Within ML-r2SCAN+rVV10 shifted to the HSE06 gap, Rb2PuNp2Se6 (C2/m) is found to have a refractive index at a wavelength of 589 nm of 2.3.
Within ML-r2SCAN shifted to the HSE06 gap+SOC, Bi2Cl9Cs2Rb (P321, trigonal) is found to have a refractive index at a wavelength of 589 nm of 2.0.
Within ML-r2SCAN+rVV10 shifted to the HSE06 gap, LiH2VO2 (C2/m) is found to have a refractive index at a wavelength of 589 nm of 2.1.
BaCl6Na2Pb (R3, rhombohedral) was studied in ML-r2SCAN+rVV10 shifted to the HSE06 gap, where its refractive index at a wavelength of 589 nm equals 1.8.
Hf2TiS6 (Aem2) was studied in ML-r2SCAN+rVV10 shifted to the HSE06 gap, where its refractive index at a wavelength of 589 nm equals 3.7.
Within ML-r2SCAN shifted to the HSE06 gap, ClK4NpO10S2 (P2/c, monoclinic) is found to have a refractive index at a wavelength of 589 nm of 1.6.
Within ML-r2SCAN shifted to the HSE06 gap, HfMgMnSe4 (Imma, orthorhombic) is found to have a refractive index at a wavelength of 589 nm of 3.0.
Within ML-r2SCAN+rVV10 shifted to the HSE06 gap, C13H12Br2O5 (P2_1, monoclinic) is found to have a refractive index at a wavelength of 589 nm of 1.8.
Ga2InLa3N6 (Cc, monoclinic) was studied in ML-r2SCAN+rVV10 shifted to the HSE06 gap, where its refractive index at a wavelength of 589 nm equals 2.8.
Ag2Cl4KRb (C2, monoclinic) was studied in ML-r2SCAN+rVV10 shifted to the HSE06 gap, where its refractive index at a wavelength of 589 nm equals 1.8.
CaPaRbS4 (Pm, monoclinic) was studied in ML-r2SCAN+rVV10 shifted to the HSE06 gap, where its refractive index at a wavelength of 589 nm equals 2.4.
Within ML-r2SCAN shifted to the HSE06 gap, GaO5Sr2Y (R3m, rhombohedral) is found to have a refractive index at a wavelength of 589 nm of 1.9.